amorphous Sn58Ge26Ga16 oxide by ML-DFT-r2SCAN (remark: a learned potential made the glass) -> static dielectric constant 12.7
Ti alloyed with Ga (T = 800 K) by ML-DFT-r2SCAN -> free energy of segregation to grain boundaries -0.25 eV